Estimated by a model fitted to DFT

Pb(111) on NaTaO3(010) (orthorhombic perovskite structure) | ML-predicted r2SCAN+rVV10 (remark: this method failed a lab check: a work of adhesion's change between two substrates) | reversible work per unit area to separate the interface into two free surfaces: 0.45 J/m^2
film of MgB2(10-11) (P6/mmm) on LaSe(100) (Fm-3m) | ML-predicted r2SCAN+rVV10 | work per unit area to separate the interface into two free surfaces: 1.29 J/m^2
Fm-3m CaF2(111) on Pmn21 Cu2CdSiSe4(010) | ML-predicted r2SCAN+rVV10 | work per unit area to separate the interface into two free surfaces: 0.33 J/m^2
film of TbZn(110) (Pm-3m) on TiO(20-1) (C2/m) | ML-predicted r2SCAN+rVV10 | work per unit area to separate the interface into two free surfaces: 2.29 J/m^2
Na(110) on Ta-ended Ta2AlC(0001) (211 MAX structure) | ML-predicted r2SCAN+rVV10 (remark: this method has passed no lab check, and failed one on pairs that react) | reversible work per unit area to separate the interface into two free surfaces: 1.48 J/m^2
film of Ac2O3(0001) (P-3m1) on Rb2PbCl6(111) (Fm-3m) | ML-predicted r2SCAN+rVV10 | work per unit area to separate the interface into two free surfaces: 2.34 J/m^2
film of MoSi2(110) (I4/mmm) on WB(001) (I4_1/amd) | ML-predicted r2SCAN+rVV10 | work per unit area to separate the interface into two free surfaces: 4.09 J/m^2
film of BAs(110) (F-43m) on CrSBr(001) (Pmmn) | ML-predicted r2SCAN+rVV10 | work per unit area to separate the interface into two free surfaces: 0.32 J/m^2
Fm-3m K2Se(111) on P-3c1 Mg4Ta2O9(0001) | ML-predicted r2SCAN+rVV10 | work per unit area to separate the interface into two free surfaces: 1.36 J/m^2
film of PtTe2(0001) (P-3m1) on Zr5Ge3(0001) (P6_3/mcm) | ML-predicted r2SCAN+rVV10 | work per unit area to separate the interface into two free surfaces: 2.01 J/m^2
Pm-3m ScRh3(111) on Pm-3m LaZn(111) | ML-predicted r2SCAN+rVV10 | work per unit area to separate the interface into two free surfaces: 3.37 J/m^2
film of TaNi3(001) (Pmmn) on Co2MnAl(100) (Fm-3m) | ML-predicted r2SCAN+rVV10 | work per unit area to separate the interface into two free surfaces: 4.5 J/m^2
R-3m Cs2O(0001) on R-3m MgB9N(0001) | ML-predicted r2SCAN+rVV10 | work per unit area to separate the interface into two free surfaces: 0.37 J/m^2
film of TiGe2(111) (Fddd) on PrMg(100) (Pm-3m) | ML-predicted r2SCAN+rVV10 | work per unit area to separate the interface into two free surfaces: 2.5 J/m^2
film of WSi2(001) (I4/mmm) on GaSb(110) (F-43m) | ML-predicted r2SCAN+rVV10 (remark: this method failed a lab check: work of separation) | work per unit area to separate the interface into two free surfaces: 1.51 J/m^2
film of AuZn(100) (Pm-3m) on Si3Ge(210) (P-4m2) [diamond structure (310)] | ML-predicted r2SCAN+rVV10 (remark: this method failed a lab check: work of separation) | work per unit area to separate the interface into two free surfaces: 2.14 J/m^2
film of Y2S3(10-1) (P2_1/m) on KNO3(11-20) (R3m) | ML-predicted r2SCAN+rVV10 | work per unit area to separate the interface into two free surfaces: 0.63 J/m^2
Pm-3m MgPd(110) on P4/mmm NbIr(101) | ML-predicted r2SCAN+rVV10 | work per unit area to separate the interface into two free surfaces: 3 J/m^2
film of TaGe2(10-11) (P6_222) on NbIr(101) (P4/mmm) | ML-predicted r2SCAN+rVV10 | work per unit area to separate the interface into two free surfaces: 3.55 J/m^2
film of Hf2S(0001) (P6_3/mmc) on NdHg(111) (Pm-3m) | ML-predicted r2SCAN+rVV10 | work per unit area to separate the interface into two free surfaces: 2.66 J/m^2
film of YPd3(110) (Pm-3m) on V3B2(201) (P4/mbm) | ML-predicted r2SCAN+rVV10 | work per unit area to separate the interface into two free surfaces: 4 J/m^2
Re(0001) in contact with BaO(001) | ML-predicted r2SCAN+rVV10 (remark: this method failed a lab check: a work of adhesion's change between two substrates) | reversible work per unit area to separate the interface into two free surfaces: 1.18 J/m^2
Cmmm BiTi8O7(010) on Pm-3m FeRh(100) | ML-predicted r2SCAN+rVV10 | work per unit area to separate the interface into two free surfaces: 2.39 J/m^2
film of Ta2GaC(0001) (P6_3/mmc) on ZrAl3(101) (I4/mmm) | ML-predicted r2SCAN+rVV10 | work per unit area to separate the interface into two free surfaces: 4 J/m^2
film of Cd(0001) (P6_3/mmc) on TaO2(101) (P4_2/mnm) | ML-predicted r2SCAN+rVV10 | work per unit area to separate the interface into two free surfaces: 1.05 J/m^2
film of ScPtSb(110) (F-43m) on GeS(001) (Pnma) | ML-predicted r2SCAN+rVV10 | work per unit area to separate the interface into two free surfaces: 0.94 J/m^2
film of Al(111) (Fm-3m) on MnPt(001) (P4/mmm) | ML-predicted r2SCAN+rVV10 | work per unit area to separate the interface into two free surfaces: 3.95 J/m^2
Rh(111) in contact with CoSi2(111) | ML-predicted r2SCAN+rVV10 (remark: this method has passed no lab check, and failed one on pairs that react) | reversible work per unit area to separate the interface into two free surfaces: 4.66 J/m^2
film of TiGe2(111) (Fddd) on Ta(100) (Im-3m) | ML-predicted r2SCAN+rVV10 | work per unit area to separate the interface into two free surfaces: 4.05 J/m^2
film of InTe(111) (Fm-3m) on PtCoO2(0001) (R-3m) | ML-predicted r2SCAN+rVV10 | work per unit area to separate the interface into two free surfaces: 3.22 J/m^2
film of SeO2(100) (P4_2/mbc) on GaSe(0001) (P-6m2) | ML-predicted r2SCAN+rVV10 | work per unit area to separate the interface into two free surfaces: 0.19 J/m^2
film of FeNi(001) (P4/mmm) on ZrAl3(101) (I4/mmm) | ML-predicted r2SCAN+rVV10 | work per unit area to separate the interface into two free surfaces: 3.42 J/m^2